Surrogate-model predictions for known or invented materials (not first-principles results):

We ran ML-r2SCAN+rVV10 shifted to the HSE06 gap on Ge₁₀H₁₂FNO₃S [P1̄, #2] and found that its optical birefringence at 589 nm is 0.194.
We ran ML-r2SCAN+rVV10 shifted to the HSE06 gap on Sc₂BaCsI₉ [P1, #1] and found that its optical birefringence at 589 nm is 0.034.